A fitted model's guesses for possibly hypothetical materials (not first-principles results).

Calculations on the neutral palladium vacancy in Li₂PdSi [R3̄m] (Pd-rich chemical potentials) with ML-r²SCAN yield a formation energy of 2.07 eV.